Learned estimates of DFT results (not first-principles results):

ML-r2SCAN meta-GGA run on Zn2In3Ga4 (P-1) finished: formation enthalpy = 0.08 eV atom⁻¹
ML-r2SCAN meta-GGA run on orthorhombic Hf6ZrTi (Amm2) finished: formation enthalpy = 0.04 eV atom⁻¹